crystal; symmetry; functional; effective hole mass [m0]
C16H13FSb2O2; P-1; ML-r²SCAN+rVV10; 7.3